Learned estimates of DFT results for materials that may not exist (not first-principles results)

We ran ML-hybrid DFT (HSE06) on Al on Mg's site in SrMgV3O2N5 in P21/c (remark: further charges may be stable) and found that its trap level E_t − E_v (+1/0) is 2.08 eV.
We ran ML-hybrid DFT (HSE06) on a calcium-for-zinc substitution (Ca_{Zn}) in pirquitasite (Ag₂ZnSnS₄) in I4̄, no. 82 (remark: further charges may be stable) and found that its trap level E_t − E_v (+1/0) is 0.01 eV.
When a silicon-for-aluminum substitution (Si_{Al}) in orthorhombic BaAl₄O₇ in Pmn2₁, no. 31 is calculated with ML-r2SCAN with HSE06 band edges (remark: further charges may be stable), the trap level E_t − E_v (+1/0) is 5.82 eV.
We ran ML-r2SCAN+rVV10 with HSE06 band edges on a tellurium self-interstitial (Teᵢ) in monoclinic As₂Te₂S in P2₁/c, no. 14 (remark: further charges may be stable) and found that its trap level E_t − E_v (+1/0) is 0.53 eV.
When an antimony-for-indium substitution (Sb_{In}) in tetragonal Cu₂InGaS₄ in I4̄, no. 82 is calculated with ML-r2SCAN with HSE06 band edges (remark: further charges may be stable), the trap level E_t − E_v (+1/0) is 0.77 eV.
When a selenium-for-phosphorus substitution (Se_{P}) in cubic TaRuP in F4̄3m, no. 216 is calculated with ML-r2SCAN with HSE06 band edges (remark: further charges may be stable), the trap level E_t − E_v (+1/0) is 1.37 eV.
We ran ML-r2SCAN with HSE06 band edges on a magnesium interstitial defect (Mgᵢ) in cubic CrN in Fm3̄m, no. 225 (remark: further charges may be stable) and found that its trap level E_t − E_v (+1/0) is 1.62 eV.
We ran ML-r2SCAN with HSE06 band edges on a niobium-for-zirconium substitution (Nb_{Zr}) in triclinic SrZr(PO₄)₂ in P1̄, no. 2 (remark: further charges may be stable) and found that its trap level E_t − E_v (+1/0) is 3.36 eV.
We ran ML-r2SCAN with HSE06 band edges on a zirconium-for-lanthanum substitution (Zr_{La}) in tetragonal La₄Ge₂O₇Se₃ in I4₁/amd, no. 141 (remark: further charges may be stable) and found that its trap level E_t − E_v (+1/0) is 2.17 eV.
When interstitial H in Mg2C3 in Pnnm is calculated with ML-r2SCAN with HSE06 band edges (remark: further charges may be stable), the trap level E_t − E_v (+1/0) is 1.44 eV.
When F on O's site in Cs4AgPO4 in P21/c is calculated with ML-r2SCAN with HSE06 band edges (remark: further charges may be stable), the trap level E_t − E_v (+1/0) is 1.09 eV.
We ran ML-hybrid DFT (HSE06) on a fluorine monovacancy (V_{F}) in triclinic B₁₀H₆F₂O₄ in P1̄, no. 2 (remark: further charges may be stable) and found that its trap level E_t − E_v (+1/0) is 2.06 eV.
We ran ML-DD-RSH-CAM on an antimony monovacancy (V_{Sb}) in monoclinic CoSb₂Se₄ in C2/m, no. 12 (remark: further charges may be stable) and found that its trap level E_t − E_v (+1/0) is 0.19 eV.
We ran ML-DD-RSH-CAM on a silicon-for-gallium substitution (Si_{Ga}) in monoclinic Cu₃Ga₃Te₄Se₂ in C2, no. 5 (remark: further charges may be stable) and found that its trap level E_t − E_v (+1/0) is 1.48 eV.
When a bromine-for-oxygen substitution (Br_{O}) in orthorhombic InAlO₃ in Pna2₁, no. 33 is calculated with ML-hybrid DFT (HSE06) (remark: further charges may be stable), the trap level E_t − E_v (+1/0) is 4.06 eV.
When a chromium-for-gallium substitution (Cr_{Ga}) in monoclinic ScGa₇N₈ in Cm, no. 8 is calculated with ML-r2SCAN with HSE06 band edges (remark: further charges may be stable), the trap level E_t − E_v (+1/0) is 2.27 eV.
We ran ML-hybrid DFT (HSE06) on Sn on Zn's site in Zn2SnGeAs4 in I-4 (remark: further charges may be stable) and found that its trap level E_t − E_v (+1/0) is 0.92 eV.
We ran ML-r2SCAN with HSE06 band edges on a sulfur-for-oxygen substitution (S_{O}) in monoclinic MgH₂V₂O₇ in C2/c, no. 15 (remark: further charges may be stable) and found that its trap level E_t − E_v (+1/0) is 1.85 eV.
When an arsenic-for-tin substitution (As_{Sn}) in tetragonal Nb₂NiRuSn₂ in I4̄2d, no. 122 is calculated with ML-r2SCAN with HSE06 band edges (remark: further charges may be stable), the trap level E_t − E_v (+1/0) is 0.56 eV.
We ran ML-hybrid DFT (HSE06) on a tellurium-for-antimony substitution (Te_{Sb}) in orthorhombic K₃SmSb₂ in Ibam, no. 72 (remark: further charges may be stable; 4f levels left out) and found that its trap level E_t − E_v (+1/0) is 1.53 eV.
We ran ML-hybrid DFT (HSE06) on a cobalt-for-magnesium substitution (Co_{Mg}) in trigonal Mg₂TeS in P3m1, no. 156 (remark: further charges may be stable) and found that its trap level E_t − E_v (+1/0) is 0.01 eV.
We ran ML-hybrid DFT (HSE06) on a calcium self-interstitial (Caᵢ) in monoclinic Ca₄SiN₄ in P2₁/c, no. 14 (remark: further charges may be stable) and found that its trap level E_t − E_v (+1/0) is 2.42 eV.
When a tin-for-antimony substitution (Sn_{Sb}) in monoclinic Sb₂Te₃ in C2/m, no. 12 is calculated with ML-hybrid DFT (HSE06) (remark: further charges may be stable), the trap level E_t − E_v (+1/0) is 0.20 eV.
When interstitial Cs in Cs3Si3Te7S2 in P1 is calculated with ML-r2SCAN with HSE06 band edges (remark: further charges may be stable), the trap level E_t − E_v (+1/0) is 1.38 eV.